# Neural-network predictions for materials that may not exist (not calculations)

ML-DFT-r2SCAN run on Cu6AgB6Rh6 (I4mm) finished: imaginary part of the interband dielectric function at 5 eV = 8.25
ML-DFT-r2SCAN run on Ti4NiP (P4/mcc) finished: imaginary part of the interband dielectric function at 5 eV = 8.6